Surrogate-model predictions

estimated r2SCAN+rVV10 gives C2/m MgV2O6(10-1) on R-3m NaN3(11-20) a work of separation of 0.5 J/m².

estimated r2SCAN+rVV10 predicts that Ag(001)/NaTaO3(010) (remark: this method failed a lab check: a work of adhesion's change between two substrates) has a work of separation of 0.6 J/m².

estimated r2SCAN+rVV10 predicts that hexagonal NbN(10-11) on top of MgMoN2(0001) (remark: this method failed a lab check: work of separation) has a work of separation of 1.6 J/m².

estimated r2SCAN+rVV10 gives GdAlO3(001) on top of CeO2(110) a work of separation of 2.1 J/m².

estimated r2SCAN+rVV10 predicts that YP(100) on top of Mg(0001) has a work of separation of 0.9 J/m².

estimated r2SCAN+rVV10 gives PtAl(110) on top of NbIr(100) a work of separation of 4.8 J/m².

estimated r2SCAN+rVV10 gives Ta2AlC(0001) on top of trigonal La2O3(01-11) (remark: this method failed a lab check: work of separation) a work of separation of 1.8 J/m².

estimated r2SCAN+rVV10 predicts that YGe(010) on top of Mo3Te4(01-12) has a work of separation of 1.2 J/m².

estimated r2SCAN+rVV10 predicts that ThRh3(100) on top of Ni3Si(111) has a work of separation of 4.3 J/m².

estimated r2SCAN+rVV10 gives Pm-3m Ni3Si(100) on P63/mmc La(0001) a work of separation of 3.6 J/m².

estimated r2SCAN+rVV10 gives Pn-3m Ag2O(100) on P212121 Ag2GeO3(001) a work of separation of 1.6 J/m².

estimated r2SCAN+rVV10 gives RhSi(111) on top of Ni3N(0001) a work of separation of 3.9 J/m².